## AsCrGeO6 (P42nm)
ML-r2SCAN meta-GGA results
energy of the next same-spin conduction band above the lowest conduction band: 0.3 eV

## MgCrF5 (C2/c)
ML-r²SCAN+U results
energy of the next same-spin conduction band above the lowest conduction band: 0.4 eV

## MnSrTlCl6 (C2)
ML-r²SCAN+U+rVV10 results
energy of the next same-spin conduction band above the lowest conduction band: 3.5 eV

## NdRu3B4O12 (R32)
ML-r²SCAN+U results
energy of the next same-spin conduction band above the lowest conduction band: 0.3 eV

## Mo2TiBa3O9 (C2)
ML-r²SCAN+U results
energy of the next same-spin conduction band above the lowest conduction band: 0.0 eV

## CuSrLiF6 (P312)
ML-r²SCAN+rVV10 results
energy of the next same-spin conduction band above the lowest conduction band: 0.0 eV

## Cu2TmO4 (C2/c)
ML-r2SCAN meta-GGA results
energy of the next same-spin conduction band above the lowest conduction band: 0.3 eV

## MoRbBr3F3 (Cm)
ML-r²SCAN+U+rVV10 results
energy of the next same-spin conduction band above the lowest conduction band: 0.0 eV

## AgAuV2O6 (Cmcm)
ML-r2SCAN meta-GGA results
energy of the next same-spin conduction band above the lowest conduction band: 0.0 eV

## SiGeIrO6 (Immm)
ML-r²SCAN+U results
energy of the next same-spin conduction band above the lowest conduction band: 0.5 eV

## MgCrV(AsO4)2F2 (P-1)
ML-r²SCAN+U results
energy of the next same-spin conduction band above the lowest conduction band: 0.1 eV

## Y3OsCl7 (Cmcm)
ML-r2SCAN meta-GGA results
energy of the next same-spin conduction band above the lowest conduction band: 0.0 eV

## Li3CeU2Se6 (Pna21)
ML-r²SCAN+rVV10 results
energy of the next same-spin conduction band above the lowest conduction band: 0.0 eV

## K6AlVO6 (Cm)
ML-r²SCAN+U results
energy of the next same-spin conduction band above the lowest conduction band: 0.5 eV

## Ca16H24N2NiO14S2 (P-1)
ML-r²SCAN+rVV10 results
energy of the next same-spin conduction band above the lowest conduction band: 0.2 eV

## EuPF7 (P21/c)
ML-r2SCAN meta-GGA results
energy of the next same-spin conduction band above the lowest conduction band: 0.3 eV

## Rb3MnCl7 (P4/mbm)
ML-r²SCAN+U+rVV10 results
energy of the next same-spin conduction band above the lowest conduction band: 0.0 eV

## Ti4Co2CaO12 (C2)
ML-r²SCAN+U+rVV10 results
energy of the next same-spin conduction band above the lowest conduction band: 0.0 eV

## TlGd(SO4)2 (P-3m1)
ML-r2SCAN meta-GGA results
energy of the next same-spin conduction band above the lowest conduction band: 0.1 eV

## Fe2OCl3 (Imma)
ML-r²SCAN+U results
energy of the next same-spin conduction band above the lowest conduction band: 0.0 eV

## CrNbSbO6 (P-31c)
ML-r²SCAN+U results
energy of the next same-spin conduction band above the lowest conduction band: 0.1 eV

## CoCuF4 (P21/c)
ML-r²SCAN+U results
energy of the next same-spin conduction band above the lowest conduction band: 0.1 eV

## CeSiN2F (Cmcm)
ML-r2SCAN meta-GGA results
energy of the next same-spin conduction band above the lowest conduction band: 0.0 eV

## ordered Li5Mo0.5W0.5O4 (I41)
ML-r²SCAN+U results
energy of the next same-spin conduction band above the lowest conduction band: 0.2 eV

## FeSbO2F (P1)
ML-r²SCAN+U+rVV10 results
energy of the next same-spin conduction band above the lowest conduction band: 0.3 eV

## AgCu2O4F2 (Cc)
ML-r²SCAN+U results
energy of the next same-spin conduction band above the lowest conduction band: 0.1 eV

## GdRbSeS (P63mc)
ML-r²SCAN+rVV10 results
energy of the next same-spin conduction band above the lowest conduction band: 0.0 eV

## Al4NiZnO8 (R3m)
ML-r²SCAN+U results
energy of the next same-spin conduction band above the lowest conduction band: 0.1 eV

## KCeNiS3 (Cmcm)
ML-r2SCAN meta-GGA results
energy of the next same-spin conduction band above the lowest conduction band: 0.0 eV

## C14H12FeB2O6 (P-1)
ML-r²SCAN+rVV10 results
energy of the next same-spin conduction band above the lowest conduction band: 0.0 eV

## NpSr2K2O6 (C2/c)
ML-r2SCAN meta-GGA results
energy of the next same-spin conduction band above the lowest conduction band: 0.0 eV

## TlCoNa4O5 (C2/c)
ML-r²SCAN+U results
energy of the next same-spin conduction band above the lowest conduction band: 0.2 eV